Throughout this document, values are a machine-learned model's estimates of what the named functional would produce, not calculations or measurements. Some random noise has been added.

Estimated interface segregation energy (referenced to the dopant inside the semiconductor, negative if the best interface site attracts it) for an interstitial W atom at the interface between CaSi (CrB type) and SiGe (001) (remark: an idealized interface) (ML-r2SCAN meta-GGA): about -1.0 eV.
The ML-r2SCAN meta-GGA functional places the minimum segregation energy (interface minus semiconductor interior, at the most favourable site) for N on the Si sublattice at the BaGe (relaxed from COD 2311050)/Si (111) interface (remark: an idealized interface) at -2.3 eV.
The table lists the ML-r2SCAN meta-GGA relaxed work of separation (cost per unit area of detaching the film, with the impurity on the more favourable face) for an interface holding 1.20 ML of B between Mg (0001) and HfO₂ (1̄11) (baddeleyite type) (remark: not checked against measurements) as about 0.77 J/m2.
For one Hf atom in an interstitial position trapped by a single Se4V defect in Si (remark: all defects neutral), the binding energy of the added interstitial expected from ML-HSE06 hybrid DFT is 1.1 eV.
Next is Pb (001)/lithium niobate-type LiNbO₃ (112̄0) with Cl impurities at 7.3e14 cm⁻² between film and substrate (remark: this method failed a lab check: a work of adhesion's change between two substrates), where ML-r2SCAN+rVV10 puts the relaxed interfacial work of separation at 0.62 J/m2.
Going by ML-r2SCAN meta-GGA, the dopant segregation energy (best interface site relative to the semiconductor interior, negative if the interface is preferred) for one Zn atom in place of a host Si atom at the interface between Hf₃Ge₂ and Si (001) (remark: an idealized interface) should be -1.96 eV.
With exchange and correlation described by ML-r2SCAN meta-GGA, the relaxed work of separation (impurity left on the energetically preferred surface) for the TiN (001)/C40-type TaSi₂ (101̄1) interface after the addition of 2.7e14 Al atoms per square centimetre (remark: not checked against measurements) is 0.71 J/m2.
Turning to Ni on Ge's site next to interstitial Cr in zinc-blende SiGe (F-43m, an ordered alloy), the ML-HSE06 hybrid DFT E_bind (> 0 is attractive) for neutral defects amounts to about 1.9 eV.
At the ML-r2SCAN meta-GGA level, the segregation energy per atom (most stable interface position minus a position inside the semiconductor) for a single As atom replacing Ge at the plane of contact between TiZrO₄ and Ge (001) (remark: an idealized interface; a learned potential made the glass) is -0.7 eV.
Within the ML-HSE06 hybrid DFT approximation, the binding energy (positive if they attract) (between neutral defects) for the palladium–vacancy complex (Pd_{Si}–V_{Si}) in silicon (Si) takes the value 2.92 eV.
ML-HSE06 hybrid DFT | Ca incorporated on the Si sublattice next to Pd incorporated on the Ge sublattice in zinc blende SiGe (F-43m, no. 216, ordered mixed crystal) | E_bind for neutral defects (positive means attraction) | 1.84 eV
